According to ML-r2SCAN with HSE06's shift, amorphous tin-tellurium-sulfur (25 at.% Sn, 38 at.% Te and 37 at.% S) (remark: a learned potential made the glass; this method failed a lab check) has a predicted Tauc gap of 0.62 eV. According to ML-r2SCAN+D3, amorphous tin-silicon-tellurium (27 at.% Sn, 9 at.% Si and 64 at.% Te) (remark: a learned potential made the glass) has a predicted gap without tail states of 1.02 eV. At the ML-r²SCAN level, MnCaBaO3 [C2/m, #12] shows a mean electron effective mass of 0.71 electron masses. At the ML-HSE06 with spin–orbit coupling level, the AlAs0.0625Sb0.9375/CdSe heterojunction (substrate: In0.35Ga0.65As(001)) (remark: this method failed a lab check) shows a hole barrier from the first layer into the second of 1.29 eV. At the ML-r2SCAN+rVV10 level, a-B0.617C0.383:H (19 at.% H, 1.820 g/cm3) (remark: a learned potential made the glass) shows a formation energy of 0.25 eV/atom. At the ML-r²SCAN level, RuFeTa2As2 [Pm, #6] shows a shear modulus of 94 GPa. According to ML-r²SCAN, the Nb3Hf/amorphous Al2O3 interface (remark: a learned potential made the glass) has a unrelaxed work of separation of 3.20 J/m². At the ML-r2SCAN+rVV10 level, the (310) surface of AlRh3B [Pm-3m] shows a work function of 4.72 eV. According to ML-r2SCAN+rVV10 with HSE06 band edges, sulvanite-type Cu3VSe4 (100) deposited on cubic GaP (110), coincidence cell 3 has a valence offset (film less substrate) of 0.37 eV. According to ML-HSE, Ca2HfRu2O9 [P6322] has a predicted band gap of 2.81 eV. At the ML-r²SCAN level, the (001) facet of Ni3Sc5Y2 [Cmc21, #36] shows a work function of 2.97 eV. At the ML-r²SCAN level, Pb2Sn2AgNb6NaO20 [P1, #1] shows a formation energy of -2.37 eV per atom. According to ML-r2SCAN+rVV10, monolayer MoSSe (S side down) on a Sn (101) electrode has a unrelaxed work of separation of 0.41 J/m². According to ML-HSE, a Zr-for-Ag substitution in NbAgTeO6 [P-31c, #163] (remark: further charges may be stable) has a transition level above valence band (+1/0) of 1.95 eV. At the ML-r²SCAN level, Ta4AlC4 [F222, #22] shows a shear modulus of 157 GPa. According to an ML model of the study of adsorption in HSE06 (starting from r2SCAN's structures), the (011) facet of Hf2Sr3O7 [Cmcm, #63] has an adsorption energy of F by HSE06 of 0.00 eV. At the ML-r2SCAN with hybrid band edges level, amorphous Al2Ti2O7 on SiGe (remark: a learned potential made the glass; this method failed a lab check) shows an electron barrier of 0.88 eV. At the ML-r²SCAN level, the (100) facet of fcc Tl shows a work function of 3.59 eV. At the ML-r2SCAN+rVV10 level, ZnBaSe2 [Pnma, #62] shows a hole mass of 0.79 m_e. At the ML-r2SCAN+rVV10 level, Rh(111) on BaWO4(001) (scheelite structure) (remark: this method failed a lab check) shows a work of separation of 0.82 J/m². At the ML-r²SCAN level, Zr2S3Cl [R-3m, #166] shows a formation energy of -1.87 eV per atom. At the ML-r²SCAN level, Ir11Pt2InH12Bi2 [P1] shows a formation energy of 0.04 eV per atom. At the ML-r2SCAN+rVV10 level, a-Lu13.9Zr13.9Hf7.8O64.3 (remark: a learned potential made the glass) shows a density of 7.81 g/cm³. At the ML-r²SCAN level, Sn2Y3Te [P-3m1, #164] shows a resistivity at 300 K of 30.7 μΩ cm.